Wherever a method is named below, the value is a machine-learned estimate of what it would give, not a calculation or measurement. Some random noise has been added.

Note that the ML-estimated r2SCAN+rVV10 work of separation (relaxed, with the impurity staying on whichever surface gives the lower energy) for an overlayer of Cu(111) on aluminium diboride-type MgB2(10-11) with H at an areal density of 8.9 nm^-2 at the buried interface (remark: this method has passed no lab check, and failed one on pairs that react) is about 1.2 J/m².
The pair stabilization energy (energy saved by combining two neutral defects into a neutral complex) obtained with ML-estimated HSE06 for Al substituting for Si and the W_i defect in adjacent positions in the SiGe, ordered as zinc blende (the real alloy is random) lattice is 1.29 eV.
Modelling Ag occupying one In site and the Au interstitial in adjacent positions in the bixbyite In2O3 lattice with ML-estimated HSE06, one finds that the defect binding energy (pair and separate parts all uncharged, positive means bound) is 1.6 eV.
For an interface holding Si at an areal density of 5.1 nm^-2 between Ag(001) and Ta-ended 211 MAX-type Ta2AlC(0001) (remark: this method has passed no lab check, and failed one on pairs that react), the ML-estimated r2SCAN+rVV10 impurity-modified work of separation is about 2.36 J/m².
The relaxed work of separation that ML-estimated r2SCAN+rVV10 assigns to the interface between In(101) and B-ended aluminium diboride-type TaB2(0001) containing Mn at 0.88 monolayer coverage (remark: this method has passed no lab check, and failed one on pairs that react) is about 3.2 J/m2.
System: substitutional Ru on the Ga site as a nearest neighbour of Pt at a site normally held by Ga in GaN (P63mc); functional: ML-estimated HSE06; pair binding energy (energy of the isolated neutral defects minus that of the neutral pair): 1.24 eV.
With the ML-estimated HSE06 functional, the defect-pair binding energy for the nearest-neighbour configuration of the Zn interstitial and one N atom in place of a host Ge atom in germanium (remark: all defects neutral) works out to 2.7 eV.
The ML-estimated HSE06 defect-pair binding energy for the C-on-Si substitution as a nearest neighbour of a single N atom replacing O in SiO2 (P3221) (remark: all defects neutral) is 0.9 eV.
For the pair binding energy (energy of the isolated neutral defects minus that of the neutral pair) for a complex of the Ru-on-Ce substitution and Li at a site normally held by Ce at nearest-neighbour separation in CeO2, the ML-estimated HSE06 value is about 0.28 eV.
Question: For interstitial S at the plane of contact between NbGe2 (CrSi2 type) and Si(111) (remark: an idealized interface), what is the dopant segregation energy (positive if the dopant prefers the semiconductor interior to every interface site) in ML-estimated r2SCAN? Answer: about -2.3 eV.
The complex binding energy (sum of the two neutral formation energies minus that of the neutral pair) obtained with ML-estimated HSE06 for Ge (Fd-3m) with a substitutional Sb atom sitting right next to an interstitial C atom is 1.17 eV.
With ML-estimated HSE06, the interstitial trapping energy (energy before capture minus energy after, neutral charge states throughout) for the Ti_i defect bound to a monovacancy with two B substituted in its first shell in silicon is 4.1 eV.
When the vacancy-centred Ge3NV cluster in Si (Fd-3m) is treated with ML-estimated HSE06, the overall cluster binding energy (all species neutral, positive when more stable than the fully separated parts) is about 3.5 eV.
Applied to Ru at an interstitial site directly beside interstitial Mn in Si, ML-estimated HSE06 gives the binding energy (energy released when two neutral defects form a neutral pair) as 1.14 eV.
Based on ML-estimated HSE06, the neutral-state binding energy for CeO2 containing the Ga-on-Ce substitution and a single B interstitial as nearest neighbours is estimated at 3.08 eV.
At the ML-estimated HSE06 level, the pair binding strength (energy by which the neutral pair lies below its separate neutral constituents) for an extra Nb atom on the monolayer in the first coordination shell of the As-on-Mo substitution in monolayer MoTe2 is about 3.5 eV.
